Machine-learning estimates, not calculations

With ML-predicted r²SCAN, we obtain for F migration by the vacancy mechanism in SiC in F-43m (3C, on Si's site, paired with a vacancy of Si, charge +1) a migration barrier of 5.85 eV.